Rough figures, taken from calculations and perturbed at random

approximate HSE06 gives Y on Ca's site next to a vacancy of Ca in CaF2 [Fm-3m] (remark: the host may rearrange around v_Ca(0)) a complex binding energy (positive = bound) for neutral pair from neutral constituents of 7.79 eV.
approximate HSE06 predicts that a complex of N on the O site and Ti on the Ga site (N_{O}–Ti_{Ga}) in beta-gallia (remark: N_O–Ti_Ga(+5) may not be converged; the host may rearrange around N_O–Ti_Ga(+5)) has a complex binding energy (positive = bound) for (N_{O}–Ti_{Ga})⁵⁺ formed from N_{O}⁴⁺ + Ti_{Ga}¹⁺ of -2.27 eV.
approximate HSE06 predicts that La on Hf's site next to Zr on Hf's site in monoclinic HfO2 [P21/c] has a double donor level (2+/1+) above Ev of 0.26 eV.
approximate HSE06 predicts that Mg on Zr's site next to Mg on Zr's site in monoclinic ZrO2 [P21/c] has a complex binding energy (positive = bound) for (Mg_{Zr}–Mg_{Zr})⁴⁻ formed from Mg_{Zr}²⁻ + Mg_{Zr}²⁻ of -0.5 eV.
approximate r²SCAN gives diffusion of interstitial Ta in θ-aluminium oxide (net charge +5) (remark: r2SCAN's barrier changed by +0.77 eV from the smaller supercell to the larger, so it may not be converged in the cell's size; In r2SCAN a form with the displaced host atom further from the guest, or the host further rearranged, lies up to 0.3 eV below the lowest compact form; The r2SCAN search in 240 sites also met a path whose top is at only about 2.1 eV) an energy barrier for migration along [0 1 0] of 2.37 eV.
approximate HSE06 predicts that a complex of F on the O site and the H interstitial (F_{O}–Hᵢ) in zircon (ZrSiO₄) has a complex binding energy (positive = bound) for (F_{O}–Hᵢ)²⁺ formed from F_{O}¹⁺ + Hᵢ¹⁺ of -0.1 eV.
approximate r²SCAN predicts that Ru migration by the interstitial mechanism in AlN [P63mc] (wurtzite, charge +2) has a 2D migration barrier in the (0 0 1) plane of 3.35 eV.
approximate HSE06 gives a complex of Te on the As site and a vacant Ga site (Te_{As}–Vac_{Ga}) in CuAu-type InGaAs₂ (an ordered alloy) (remark: v_Ga can rearrange into a lower defect) a complex binding energy (positive = bound) for (Te_{As}–Vac_{Ga})²⁻ formed from Te_{As}¹⁺ + Vac_{Ga}³⁻ of 1.25 eV.
approximate HSE06 predicts that a complex of F on the O site and N on the O site (F_{O}–N_{O}) in bixbyite yttrium(III) oxide has a complex binding energy (positive = bound) for (F_{O}–N_{O})²⁻ formed from F_{O}¹⁻ + N_{O}¹⁻ of 0.07 eV.
approximate HSE06 gives a complex of Al on the Ti site and F on the O site (Al_{Ti}–F_{O}) in rutile (titania) (remark: sensitive to the host's soft mode) a complex binding energy (positive = bound) for (Al_{Ti}–F_{O})¹⁻ formed from Al_{Ti}¹⁻ + F_{O}⁰ of -0.12 eV.
approximate HSE06 predicts that a complex of Mg on the In site and a vacant In site (Mg_{In}–Vac_{In}) in c-indium sesquioxide (remark: the host may rearrange around v_In(+1)) has a complex binding energy (positive = bound) for (Mg_{In}–Vac_{In})⁰ formed from Mg_{In}¹⁻ + Vac_{In}¹⁺ of 0.77 eV.
approximate HSE06 gives O on C's site next to S on C's site in C [Fd-3m] a complex binding energy (positive = bound) for Fermi level at the valence band maximum of 0.6 eV.
approximate HSE06 gives a complex of S on the N site and a vacant Ga site (S_{N}–Vac_{Ga}) in wurtzite gallium(III) nitride (remark: S_N–v_Ga can rearrange into a lower defect) a complex binding energy (positive = bound) for Fermi level at the valence band maximum of 1.08 eV.
approximate HSE06 predicts that N on Si's site next to Sn on Si's site in diamond cubic Si [Fd-3m] has a complex binding energy (positive = bound) for (N_{Si}–Sn_{Si})¹⁻ formed from N_{Si}¹⁻ + Sn_{Si}⁰ of 0.43 eV.
approximate HSE06 predicts that a complex of Sn on the Ga site and an O self-interstitial (Sn_{Ga}–Oᵢ) in indium gallium zinc oxide [No. 10] (an ordered alloy) (remark: Sn_Ga–O_i(+1) is lower with its parts further apart) has a complex binding energy (positive = bound) for (Sn_{Ga}–Oᵢ)¹⁺ formed from Sn_{Ga}¹⁺ + Oᵢ⁰ of -0.02 eV.
approximate HSE06 gives a complex of a vacant O site and the H interstitial (Vac_{O}–Hᵢ) in hafnium orthosilicate [No. 141] a complex binding energy (positive = bound) for (Vac_{O}–Hᵢ)¹⁻ formed from Vac_{O}⁰ + Hᵢ¹⁻ of 0.38 eV.